Machine-learning estimates, not calculations

Q: What does ML-estimated r2SCAN+rVV10 give for a film of cubic germanium (100) on tetragonal SmSF (001)?
A: The interfacial work of separation is 0.94 J/m².

Q: What does ML-estimated r2SCAN+rVV10 give for a film of tetragonal Nb5Se4 (100) on hexagonal Nb3Se4 (10-10)?
A: The interfacial work of separation is 1.48 J/m².

Q: What does ML-estimated r2SCAN+rVV10 give for P63/mmc Pr(0001) on R-3m RbHoSe2(10-14) (remark: this method failed a lab check: work of separation)?
A: The interfacial work of separation is 1.17 J/m².

Q: What does ML-estimated r2SCAN+rVV10 give for a film of cubic lead selenide (100) on B1 sodium iodide (100)?
A: The interfacial work of separation is 0.46 J/m².